Estimates, from a fitted model

Columns: ML-estimated linear thermal expansion coefficient [10⁻⁶/K]; ML-estimated highest phonon frequency [THz]; ML-estimated enthalpy of formation [eV atom⁻¹]
BSV2: 9.1, 20.2, -0.89
AsLiMnO5: 10.9, 26.9, -1.84
In6S10Sn: 13.3, 10.4, -0.68
Fe0.9Zn0.1S: 12.1, 11.7, -0.59